Values estimated by a neural network for possibly hypothetical materials (not calculations).

Sr2ZnTeO6 [R-3c] was studied in ML-hybrid DFT (HSE06), where its electronic permittivity equals 3.64.

Within ML-DFT (r2SCAN), aluminum orthotantalate (01$\bar{1}$) [P$\bar{1}$, no. 2] is found to have an ionization energy of 7.25 eV.

Within an ML model of a dielectric-dependent hybrid + spin-orbit coupling, PbSnO3/AgNbO3 on BiInO3(001) (remark: this method failed a lab check) is found to have a hole barrier from the first layer into the second of -0.23 eV.

Within ML-r2SCAN+rVV10 with HSE06 band edges, the S self-interstitial (S$_\text{i}$) in Mg$_5$S$_4$Se [R3m, no. 160] (remark: further charges may be stable) is found to have a transition level above valence band (+1/0) of 0.42 eV.

hexagonal Be(0001) deposited on tetragonal XeIF$_7$(001) was studied in ML-r2SCAN+rVV10 (remark: this method failed a lab check), where its work of separation equals 3.04 J/m².

A substitutional Mn impurity at the Zn site (Mn$_\text{Zn}$) in S$_3$SeZn$_4$ [P$\bar{4}$3m, no. 215] was studied in ML-r2SCAN with HSE06 band edges (remark: further charges may be stable), where its transition level above valence band (+1/0) equals 0.13 eV.

Within ML-r2SCAN+rVV10 with HSE06 band edges, the chalcopyrite MgGeP$_2$(001)/hexagonal MoTe$_2$(0001) heterojunction is found to have a valence offset (film less substrate) of -0.25 eV.

BeGe$_3$Nb$_2$Si$_8$Ti$_{22}$ [P2, no. 3] was studied in ML-DFT (LDA), where its bulk modulus equals 158 GPa.

Al$_5$O$_{12}$Sc$_3$ [P$\bar{1}$, no. 2] was studied in ML-r2SCAN+rVV10, where its shear modulus equals 109 GPa.

Within ML-DFT (r2SCAN), AgIn$_3$Y [I4mm, no. 107] is found to have an estimated band gap of 0.00 eV.

Within ML-DFT (r2SCAN), melt-quenched amorphous Si$_{0.7}$Al$_{0.3}$O$_{1.255}$N$_{0.396}$ (remark: a learned potential made the glass) is found to have a formation energy of -2.44 eV/atom.

Cs2K3Cr9HgS17 [C2/m] was studied in ML-r2SCAN+rVV10, where its energy of formation equals -1.17 eV/atom.

Within ML-r2SCAN with HSE06 band edges, a substitutional Co impurity at the Ge site (Co$_\text{Ge}$) in BaGeO$_6$Te [P312, no. 149] (remark: further charges may be stable) is found to have a transition level above valence band (0/-1) of 2.82 eV.

Within ML-r2SCAN+U, MoNi$_2$O$_5$ (100) [C2/m, no. 12] is found to have an ionization energy of 6.95 eV.

Ag$_2$F$_6$Zr [Immm, no. 71] was studied in ML-DFT (r2SCAN), where its hole mass equals 8.4 m_e.

A F vacancy defect (v$_\text{F}$) in gallium(I) fluoride [P6$_3$/mmc, no. 194] was studied in ML-r2SCAN+rVV10 with HSE06 band edges (remark: further charges may be stable), where its transition level above valence band (0/-1) equals 0.81 eV.

Within ML-DFT (r2SCAN), As$_2$CrSnSr [Cmcm, no. 63] is found to have an energy of formation of -0.60 eV/atom.

Within ML-DFT (r2SCAN), a neutral V vacancy in V3Mo3Si2 [Pmm2] (V-rich) is found to have a defect formation energy of 2.72 eV.

Within ML-DFT (r2SCAN), Ba$_2$Fe$_2$Ni$_{15}$ [R$\bar{3}$m, no. 166] is found to have an estimated band gap of 0.00 eV.

Within ML-DFT (r2SCAN), Ge$_3$PdSr (001) [I4mm, no. 107] is found to have a surface energy of 0.95 J/m2.

Within ML-DFT (r2SCAN), MnN$_3$Sr$_3$ (0001) [P6$_3$/m, no. 176] is found to have a work function of 2.62 eV.

Within ML-DFT (r2SCAN), In$_4$SeY$_5$ [Immm, no. 71] is found to have an estimated band gap of 0.00 eV.

Within ML-r2SCAN+rVV10, with HSE06's ε∞, La2ZnSe4 [Fd-3m] is found to have a static permittivity of 15.4.

Within an ML model of a dielectric-dependent hybrid + spin-orbit coupling, the β-Al$_x$In$_{1-x}$GaO$_3$ (x = 0.5)–β-(Al$_x$Ga$_{1-x}$)$_2$O$_3$ (x = 0.125) heterointerface on a (001) β-Al$_{0.5}$Ga$_{1.5}$O$_3$ substrate (remark: this method failed a lab check) is found to have a hole barrier from the first layer into the second of 0.28 eV.